| compound | symmetry | case | functional | result |
|---|---|---|---|---|
| KHf2(VO4)3 | R-3c, No. 167 | T = 300 K | ML-DFT-r2SCAN | phonon thermal conductivity of the isotopically pure crystal 1.17 W/(m·K) |
| Rb2Nb8Ge10H4Pt11 | I-4, No. 82 | temperature: 300 | ML-r²SCAN+rVV10 | directionally averaged lattice thermal conductivity κl at 300 K for a monoisotopic composition (Peierls–Boltzmann equation, r2SCAN) 7.7 W/(m·K) |
| SrCdPF | P4/nmm, No. 129 | - | ML-DFT-r2SCAN | directionally averaged lattice thermal conductivity κl at 300 K for a monoisotopic composition (Peierls–Boltzmann equation, r2SCAN) 3.7 W/(m·K) |
| FrK2Ga9 | I-4m2 | temperature: 300 | ML-DFT-r2SCAN | directionally averaged lattice thermal conductivity κl at 300 K for a monoisotopic composition (Peierls–Boltzmann equation, r2SCAN) 1.05 W/(m·K) |